Estimates for ideal, clean interfaces

Calculations on BaPd (010) (Cmcm)/NbSe3 (10-1) (P21/m) with ML-predicted r2SCAN+rVV10 yield a work per unit area to separate the interface into two free surfaces of 1.12 J/m².
Calculations on Pnma IrSi(011) on P-421c Pd4Se(100) with ML-predicted r2SCAN+rVV10 yield a work per unit area to separate the interface into two free surfaces of 3.62 J/m².